Estimates, from a fitted model

For each compound: ML-estimated formation enthalpy per atom [eV/atom]; ML-estimated average atomic volume [Å³/atom]
NaF2 = -1.92 12.47
AlGe = -0.05 20.3
RbBGe2O6 = -2.22 13.36
Cd6Si3H4O14 = -1.91 11.72
MnCu5 = 0.01 12.44
Rh3Ti5 = -0.63 15.21
Ir2Hf = -0.72 16.33
CoO3S = -1.35 11.82
Ga3Tb5 = -0.62 25.9
In3La4 = -0.55 31.9
Ti2Ru (Pa-3, cubic) = -0.47 15.29
Ba3Cl2F4 = -3.84 21.6
Tl2Mn2S7 = -0.49 22.8
Na2P6 (P21/c, monoclinic) = -0.26 23.0
NbLa3BaF16 = -4.07 14.80
HoO6 = -1.14 14.29
HoBrO = -3.29 19.86
Cs2Se (Fm-3m, cubic) = -1.31 45.5
Pb2Ni = -0.02 21.4
PrSbCl8 = -1.51 29.9
Zn2TeI2O3 = -1.18 23.3
B6Fe = -0.19 7.15
Nb2La6O11 = -3.47 15.47
Tl2Pr3Cl11 = -2.29 27.9